Estimates, from a fitted model

Table. ML-estimated energy gap [eV].
Cu₅Ba₃O₈ 1.1
Rb₂Si₂Hg₃S₈ 2.9
YCu₀.₂Ag₀.₈Te₂ [P3̄m1, No. 164] 1.1
K₂LiGa₀.₉₆In₀.₀₄As₂ 1.3
LiTe2O6 3.1
SrZrHgSe4 1.9
B0.8Ga1.2GeS6Sn 2.3
BiOBr₀.₈₈I₀.₁₂ [P4/nmm, No. 129] 2.2
Bi₆Cr₂Ba₅O₁₇ 1.9
Ge2Sb2S4Se 1.5
Sr₂CuCl₁.₉₈Br₀.₀₂O₂ 2.0
RbSi4BiN4O4 3.6
LiHg2AlS3.6Se0.4 2.3
NaIn2S3Br 2.6
Ga₃ClO₄ 4.7
N₁₀.₇₅O₀.₂₅H₈ 3.8